Estimates, from a fitted model

For each compound: ML-estimated bandgap [eV]; ML-estimated shear modulus G [GPa]
Sb$_{2}$S$_{0.22}$Se$_{2.78}$, 1.16 14.1
Zn$_{5}$AsB$_{2}$, 1.23 51
barium strontium zirconium oxide (BaSr$_{2}$Zr$_{2}$O$_{7}$), 4.88 76
Ag$_{0.15}$Cu$_{0.35}$GePb$_{1.75}$S$_{4}$, 1.61 17.5
AsGeSe$_{2}$, 1.23 17.6
magnesium aluminum sulfide (Mg$_{5}$Al$_{4}$S$_{10}$), 4.14 31.7
Sr$_{2}$InSbSe$_{5}$, 1.89 20.2
cesium rubidium bismuth selenide (Cs$_{0.98}$Rb$_{0.02}$Bi$_{3}$Se$_{5}$), 0.43 14.9
NaSrPO$_{4}$, 7.35 39.0
Sr$_{2}$CdW$_{0.4}$Mo$_{0.6}$O$_{6}$, 2.98 51
P3RbSi3, 1.96 21.8
AgHoSe$_{0.1}$S$_{1.9}$, 2.33 25.8
Na1.25ZnAg0.75SnSe4, 1.74 11.9
ytterbium magnesium oxide (YbMgO$_{3}$), 3.40 81
Zn$_{4}$GeAs$_{4}$, 0.97 38.0
AlSb2Se4Cl [C2/m], 1.45 13.6
Cs3Yb0.21Bi6.79Se12, 0.57 14.1
potassium zinc hydride (K$_{2}$ZnH$_{4}$), 4.96 12.0
sodium lithium arsenide (NaLi$_{2}$As), 1.76 26.4
Mg$_{3}$CuAs$_{2}$Cl$_{3}$, 1.90 20.1
SnO$_{1.96}$S$_{0.04}$, 3.75 100
gallium vanadium sulfide (Ga$_{0.98}$V$_{0.02}$S), 2.43 20.9
La0.08Pr0.92Br3, 4.72 13.6
H$_{2}$MnO$_{3}$, 2.01 43.7
MoCo2H3Cl3O4, 2.65 19.5
ruthenium molybdenum selenide (RuMo$_{3}$Se$_{8}$), 0.92 31.5
SnH$_{5}$CI$_{1.2}$Br$_{1.8}$N$_{2}$, 2.01 5.6
NaTaS3, 1.33 20.6
ScCu$_{0.8}$Fe$_{0.2}$Ca$_{0.03}$O$_{2}$, 2.97 53
Ho3InS6, 2.15 31.7
Sr$_{3}$Sm$_{2}$Cu$_{2}$S$_{2}$O$_{5}$, 2.91 47.1
Ca2ZnSb2, 0.71 24.6